Machine-learning estimates, not calculations

Within ML-estimated r2SCAN+rVV10, P63/mcm Hf5Ge3(10-11) on Fm-3m Li2Te(111) (remark: this method failed a lab check: work of separation) is found to have a separation work of 1.02 J/m². Within ML-estimated r2SCAN+rVV10, baryte-type BaSO4(100) with a CuAu(101) overlayer (remark: this method failed a lab check: a work of adhesion's change between two substrates) is found to have an ideal work of separation (W_sep) of 0.49 J/m². hexagonal La(0001) on Ir2P(110) was studied in ML-estimated r2SCAN+rVV10, where its separation work equals 3.75 J/m². Within ML-estimated r2SCAN+rVV10, V3Sb(100) on NbAs(001) is found to have a separation work of 4.95 J/m². Ta2C(01-11) on YMg(110) was studied in ML-estimated r2SCAN+rVV10, where its separation work equals 2.68 J/m². Within ML-estimated r2SCAN+rVV10, R3m NiS(10-11) on P6222 NbGe2(0001) is found to have a separation work of 2.06 J/m². Within ML-estimated r2SCAN+rVV10, Mn2Au(001) on Ag2BaGeS4(100) (remark: this method failed a lab check: work of separation) is found to have a separation work of 1.8 J/m². Within ML-estimated r2SCAN+rVV10, Cr(110) on Ba2PdF6(100) (remark: this method failed a lab check: work of separation) is found to have a separation work of 1.24 J/m². Within ML-estimated r2SCAN+rVV10, Sr(10-11) on AlAs(110) (remark: this method failed a lab check: work of separation) is found to have a separation work of 1.33 J/m². Ag2BaS2(0001) on Li2CeP2(0001) was studied in ML-estimated r2SCAN+rVV10, where its separation work equals 1.38 J/m². MoGe2(001) on V(100) was studied in ML-estimated r2SCAN+rVV10, where its separation work equals 4.91 J/m². Fm-3m VH2(111) on Fm-3m HfB12(110) was studied in ML-estimated r2SCAN+rVV10, where its separation work equals 3.2 J/m².